Estimated by a model fitted to DFT

baddeleyite-type HfO2, substitutional Re on the Hf site next to Fe at an interstitial site by estimated HSE06 => binding energy (positive if they attract) (Re_Hf(-2) + Fe_i(-1) → Re_Hf–Fe_i(-3)) 0.96 eV
zinc-blende InP, As-on-In substitution adjacent to Nb substituting for In by estimated HSE06 => binding energy of the complex formed via As_In(+1) + Nb_In(+1) → As_In–Nb_In(+2) 0.26 eV
β-Ga2O3, B on Ga's site next to Lu on Ga's site by estimated HSE06 => binding energy (positive if they attract) (between neutral defects) 0.29 eV
α-Al2O3, Fe_Al-La_Al pair by surrogate HSE06 => binding energy (positive if they attract) (Fe_Al(+1) + La_Al(0) → Fe_Al–La_Al(+1)) 0.58 eV
β-Si3N4 (P63/m), substitutional Sn on the Si sublattice next to a Be_i interstitial by ML-estimated HSE06 => charge-neutral pair binding energy 2.11 eV
InGaZnO4 (P2/m), nearest-neighbor pair of In at a Ga site and a Cd atom occupying a Ga site, an ordered alloy by surrogate HSE06 => neutral binding energy 0.04 eV
3C-SiC, Cl on C's site next to P on C's site by ML-predicted HSE06 => binding energy at E_F = mid-gap -1.18 eV
monoclinic ZrO2, complex of oxygen-site arsenic and interstitial vanadium by ML-predicted hybrid DFT (HSE06) => binding energy Eb for As(O)⁻¹ + vanadium(i)⁰ → (As(O)–vanadium(i))⁻¹ (energy released on pairing) 0.61 eV
hexagonal BN, nearest-neighbour pair of Ga substituting for N and one Se atom in place of a host N atom by ML-predicted HSE06 => binding energy for Ga_N(-2) + Se_N(+1) → Ga_N–Se_N(-1) 2.23 eV
diamond-cubic Ge (Fd-3m), In_Ge-Cu_i complex by ML-predicted HSE06 => E_B (neutral) 1.12 eV
rock-salt MgO, Zr in place of one Mg atom beside B at a Mg site by ML-HSE06 => binding energy (positive if they attract) (B_Mg(0) + Zr_Mg(0) → B_Mg–Zr_Mg(0)) 1.56 eV
zircon-type HfSiO4, first-neighbour pair formed by Be at an interstitial site and one Re atom in place of a host Hf atom by ML-HSE06 => E_B (neutral) 1.76 eV